These calculated values have been blurred a little, so none is exact

## InGaZnO4 in P2/m, Zn in place of one Ga atom next to a V_In vacancy, an ordered alloy
approximate HSE06 results
remark: Zn_Ga–v_In(-4) can rearrange into a lower defect; Zn_Ga–v_In(-4) may not be converged; Zn_Ga–v_In can rearrange into a lower defect
binding energy at E_F = the conduction band's bottom: -1.13 eV

## monoclinic ZrO2, Al_Zr-Ca_Zr pair
approximate HSE06 results
complex binding energy with E_F at mid-gap: -0.03 eV

## α-Al2O3, Ti on Al's site next to Zn on Al's site
approximate HSE06 results
thermodynamic charge transition level (0/-1) from the valence band: 4.15 eV

## HfZrO4 in Pc, Si on Hf's site next to a vacancy of Zr, an ordered alloy
approximate HSE06 results
remark: the host may rearrange around Si_Hf–v_Zr(-1); Si_Hf–v_Zr can rearrange into a lower defect; the host may rearrange around v_Zr(-1); v_Zr can rearrange into a lower defect
energy released by the reaction Si_Hf(0) + v_Zr(-1) → Si_Hf–v_Zr(-1): 0.63 eV

## α-quartz SiO2, zirconium atom occupying a silicon site next to the oxygen vacancy
approximate HSE06 results
remark: Zr_Si–v_O(+2) may not be converged
+2/0 charge-state transition energy above the VBM: 2.96 eV

## zinc-blende SiGe, As_Si substitutional defect directly beside the Ge vacancy, an ordered alloy
approximate HSE06 results
remark: As_Si–v_Ge(-2) can rearrange into a lower defect; v_Ge(-3) can rearrange into a lower defect
binding energy (positive if they attract) (As_Si(+1) + v_Ge(-3) → As_Si–v_Ge(-2)): 1.59 eV

## 2H-AlN, Y_Al substitutional defect in the first coordination shell of Hf substituting for Al
approximate HSE06 results
E_C − ε(+1/0): 0.8 eV

## 4H-SiC, substitutional P on the C site and the N_i defect side by side
approximate HSE06 results
remark: N_i can rearrange into a lower defect
pair binding energy (P_C(+1) + N_i(-1) → P_C–N_i(0)): 0.64 eV

## MgO in Fm-3m, Al_Mg-Ga_Mg complex
approximate HSE06 results
binding energy with pair and constituents neutral: 1.25 eV

## m-HfO2, single W atom replacing Hf and a vacancy left by a missing O atom on neighbouring sites
approximate HSE06 results
binding energy (attraction positive) for W_Hf(+2) + v_O(+2) → W_Hf–v_O(+4): -0.45 eV

## TiO2 in P42/mnm, -5 state of Ti-site Y with an adjacent Ti vacancy, rutile
approximate HSE06 results
remark: The guest and the vacancy have formal charges of one sign, so they may repel, and be kept together only by the definition
diffusion barrier (along [0 0 1]): 1.85 eV

## bixbyite Sc2O3, nitrogen replacing an oxygen atom beside an Al_Sc substitution
approximate HSE06 results
energy released by the reaction Al_Sc(0) + N_O(+4) → Al_Sc–N_O(+4): 0.75 eV

## hexagonal GaN, C on the Ga site next to a C_N substitution
approximate HSE06 results
binding energy of the pair in charge state 0: 1.52 eV

## zinc-blende GaAs, complex of a Se atom occupying an As site and the As vacancy
approximate HSE06 results
remark: the host may rearrange around Se_As–v_As(0); Se_As–v_As can rearrange into a lower defect; v_As can rearrange into a lower defect
binding energy associated with Se_As(+1) + v_As(-1) → Se_As–v_As(0): 0.79 eV

## orthorhombic YF3, Pt_i with charge +2
approximate HSE06 results
migration enthalpy (along [0 1 0]): 2.08 eV

## In2O3 in Ia-3, +5 state of As on interstitial sites, bixbyite
approximate HSE06 results
remark: r2SCAN's barrier changed by -0.31 eV from the smaller supercell to the larger, so it may not be converged in the cell's size; In r2SCAN a form with the displaced host atom further from the guest, or the host further rearranged, lies up to 0.2 eV below the lowest compact form
migration enthalpy (in all three dimensions): 1.28 eV

## zinc-blende CdTe in F-43m, nearest-neighbour configuration of one H atom in an interstitial position and Ga occupying one Cd site
approximate HSE06 results
ε(+2/0) above the valence band maximum: 0.48 eV

## Ge in Fd-3m, -1 state of In_Ge with a neighbouring V_Ge, diamond-cubic
approximate r2SCAN results
remark: At the lowest form or the saddle a carrier is only weakly bound, and spreads over much of the supercell
diffusion barrier (in all three dimensions): 1.27 eV

## fluorite CaF2, Cr atom at an interstitial site with charge +3, unpaired electrons: 3
approximate r2SCAN results
migration barrier (in all three dimensions): 1.88 eV

## ZnS in F-43m, Ge migration by the interstitial mechanism, zinc-blende, charge 0
approximate r2SCAN results
energy barrier for diffusion (excluding formation) (in all three dimensions): 0.55 eV

## wurtzite ZnO in P63mc, Li_Zn-Li_Zn complex
approximate HSE06 results
remark: a level of Li_Zn(0) may be missing; Li_Zn probably holds its hole too weakly here
Fermi-level-dependent binding energy at the valence band's top: 0.09 eV

## zinc-blende AlAs in F-43m, beryllium substituting for aluminum paired with an arsenic vacancy
approximate HSE06 results
location of ε(0/-1) above the valence band edge: 2.19 eV

## hexagonal La2O3, Si on La's site next to a vacancy of O
approximate HSE06 results
transition level above valence band (+3/+2): 3.79 eV

## rhombohedral LaAlO3, vacant La site adjacent to Ca occupying one La site
approximate HSE06 results
remark: the host may rearrange around Ca_La–v_La(+1); a lower state of Ca_La–v_La(+1) may be missing
binding energy for E_F pinned at the valence band's top: 1.23 eV

## β-Ga2O3 in C2/m, nearest-neighbor pair of N at an O site and substitutional Al on the Ga sublattice
approximate HSE06 results
remark: Al_Ga–N_O(+5) may not be converged; the host may rearrange around Al_Ga–N_O(+5)
stabilization energy of the pair in Al_Ga(0) + N_O(+4) + h⁺ → Al_Ga–N_O(+5): 0.44 eV

## cubic BN, complex of a C_B substitution and a Mg atom occupying a B site
approximate HSE06 results
binding energy (positive if they attract) (C_B(+1) + Mg_B(-1) → C_B–Mg_B(0)): 0.48 eV

## HfSiO4 in I41/amd, La on Hf's site next to P on Si's site
approximate HSE06 results
binding energy (positive if they attract) (Fermi level at mid-gap): 0.52 eV

## silicon, Ge_Si substitution next to platinum substituting for silicon
approximate HSE06 results
energy released by the reaction Ge_Si(0) + Pt_Si(+2) → Ge_Si–Pt_Si(+2): -0.16 eV

## C in Fd-3m, Al_C-Sn_C complex
approximate HSE06 results
binding energy (positive if they attract) (Fermi level at the conduction band's bottom): -2 eV

## rutile GeO2 in P42/mnm, complex of Si substituting for Ge and Al at a site normally held by Ge at nearest-neighbour separation
approximate HSE06 results
neutral complex dissociation energy: 0.29 eV